Machine-learning estimates, not calculations

{"compound": "sapphire (Al2O3)", "system": "Hf on Al's site next to P on O's site", "method": "estimated HSE06", "remark": "shallow levels aren't counted", "thermodynamic charge transition level (-1/-2) from the valence band [eV]": 7.51}
{"compound": "zinc-blende GaAs", "system": "Mo substituting for Ga directly beside a single Mn atom replacing Ga", "method": "estimated HSE06", "remark": "shallow levels aren't counted", "transition level for +1/0 relative to the VBM [eV]": 0.41}
{"compound": "ferroelectric orthorhombic HfO2", "system": "Al_Hf-Te_O pair", "method": "ML-estimated HSE06", "remark": "shallow levels aren't counted", "-1/-3 transition level relative to the CBM (downward) [eV]": 0.14}
{"compound": "SiC", "space_group": "P63mc", "system": "diffusing Ca interstitials carrying total charge +2, 4H", "method": "estimated r2SCAN", "migration barrier [eV]": 2.26}
{"compound": "rutile TiO2", "system": "In_int in the +1 charge state", "method": "surrogate r2SCAN", "activation energy for migration [eV]": 1.23}
{"compound": "β-Si3N4", "system": "nearest-neighbor pair of Sn in place of one Si atom and Si replacing a N atom", "method": "estimated HSE06", "remark": "shallow levels aren't counted", "transition level above valence band (-1/-3) [eV]": 4.99}
{"compound": "alpha-quartz SiO2", "space_group": "P3221", "system": "nearest-neighbour configuration of a vacancy left by a missing O atom and an interstitial F atom", "method": "ML-predicted HSE06", "binding energy with the Fermi level at mid-gap [eV]": 1.92}
{"compound": "zinc-blende AlAs", "system": "substitutional Br on the As site immediately neighbouring one Sb atom in place of a host Al atom", "method": "ML-estimated HSE06", "binding energy (positive if they attract) (Fermi level at the conduction band's bottom) [eV]": 1}
{"compound": "sphalerite-type CdTe", "system": "Se-on-Te substitution in the first coordination shell of a single Ga atom replacing Cd", "method": "ML-predicted HSE06", "E_B (neutral) [eV]": 0.02}
{"compound": "Si2N2O", "space_group": "Cmc21", "system": "nitrogen replacing an oxygen atom beside gallium replacing a silicon atom", "method": "ML-HSE06", "remark": "shallow levels aren't counted", "transition level below conduction band (+1/0) [eV]": 5.97}
{"compound": "zinc-blende GaP", "system": "1NN complex of one Fe atom in an interstitial position with P on the Ga sublattice", "method": "ML-estimated HSE06", "binding energy of the complex formed via P_Ga(+1) + Fe_i(+1) → P_Ga–Fe_i(+2) [eV]": 0.39}
{"compound": "cubic GaSb", "system": "magnesium atom occupying a gallium site next to an extra, interstitial sodium atom", "method": "estimated HSE06", "binding energy (positive if they attract) (between neutral defects) [eV]": 1.08}
{"compound": "fluorite CaF2", "system": "Hf at a Ca site next to interstitial Ca", "method": "ML-HSE06", "charge-conserving binding energy for Hf_Ca(0) + Ca_i(0) → Hf_Ca–Ca_i(0) [eV]": 1.39}
{"compound": "WS2", "space_group": "P63/mmc", "system": "Be_i^+2, bulk 2H", "method": "ML-r2SCAN", "migration energy [eV]": 0.66}
{"compound": "HfZrO4", "space_group": "Pc", "system": "P on Zr's site next to W on Zr's site, an ordered alloy", "method": "surrogate HSE06", "binding energy (positive if they attract) (P_Zr(+1) + W_Zr(+1) → P_Zr–W_Zr(+2)) [eV]": 0.34}
{"compound": "SiGe", "system": "interstitially diffusing La in charge state +3, ordered zinc-blende", "method": "estimated r2SCAN", "migration barrier [eV]": 1.4}
{"compound": "β-Ga2O3", "system": "Li_Ga-V_Ga pair with charge -5", "method": "estimated r2SCAN", "rate-limiting migration barrier [eV]": 1.62}
{"compound": "Ir", "space_group": "Fm-3m", "system": "Au_Ir bound to a nearest-neighbour Ir vacancy, fcc", "method": "ML-predicted r2SCAN", "hopping barrier for long-range diffusion [eV]": 2.45}
{"compound": "MgO", "space_group": "Fm-3m", "system": "vacancy-mediated Nb_Mg (V_Mg partner), q = -2, rock-salt", "method": "ML-predicted r2SCAN", "energy barrier for diffusion (excluding formation) [eV]": 2.87}
{"compound": "rutile SnO2", "space_group": "P42/mnm", "system": "substitutional indium on the tin sublattice beside iron in place of one tin atom", "method": "surrogate HSE06", "remark": "shallow levels aren't counted", "energy of the +1/0 transition above the valence band top [eV]": 0.66}
{"compound": "hexagonal La2O3", "system": "one H atom in an interstitial position and the Be_La substitutional defect on neighbouring sites", "method": "ML-predicted HSE06", "binding energy for E_F pinned at the conduction band's bottom [eV]": -0.11}
{"compound": "wurtzite GaN", "space_group": "P63mc", "system": "extra K atom between lattice sites paired with the C_i defect at nearest-neighbour distance", "method": "surrogate HSE06", "remark": "shallow levels aren't counted", "transition level above valence band (+1/0) [eV]": 2.43}
{"compound": "BN", "space_group": "P63/mmc", "system": "Nb(i) [+1], hexagonal", "method": "surrogate HSE06", "kinetic barrier to long-range diffusion [eV]": 0.32}
{"compound": "silicon", "system": "Te at a site normally held by Si as a nearest neighbour of interstitial Cu", "method": "estimated HSE06", "fixed-charge binding energy for Te_Si(+1) + Cu_i(+1) → Te_Si–Cu_i(+2) [eV]": -0.11}
{"compound": "Ti", "space_group": "P63/mmc", "system": "hafnium hopping via vacancies, hcp, on Ti's site, paired with a vacancy of Ti", "method": "ML-predicted r2SCAN", "migration enthalpy [eV]": 0.68}
{"compound": "InGaZnO4", "space_group": "P2/m", "system": "lanthanum replacing a gallium atom next to lithium on the zinc site, an ordered alloy", "method": "ML-predicted HSE06", "binding energy in the neutral charge state [eV]": 0.41}
{"compound": "monoclinic ZrO2", "system": "Cl on O's site next to interstitial Mn", "method": "ML-predicted HSE06", "remark": "shallow levels aren't counted", "position of the +5/+4 level above the VBM [eV]": 1.11}
{"compound": "AlN", "system": "interstitial vanadium diffusion, net charge 0", "method": "surrogate r2SCAN", "migration barrier [eV]": 2.03}
{"compound": "quartz-type GeO2", "system": "As replacing an O atom next to substitutional Mg on the Ge sublattice", "method": "ML-predicted HSE06", "complex binding energy, As_O(-1) + Mg_Ge(-2) → As_O–Mg_Ge(-3) [eV]": -1.2}
{"compound": "zinc-blende InP", "space_group": "F-43m", "system": "Mo substituting for In beside Ca substituting for In", "method": "ML-estimated HSE06", "binding energy for all-neutral constituents [eV]": 1.49}
{"compound": "C", "system": "As_C-V_C pair in the -2 charge state, diamond-cubic", "method": "surrogate r2SCAN", "long-range migration barrier [eV]": 7.65}
{"compound": "LiTaO3", "space_group": "R3c", "system": "migration of interstitial Re, rhombohedral, charge +1", "method": "ML-predicted r2SCAN", "diffusion barrier [eV]": 2.08}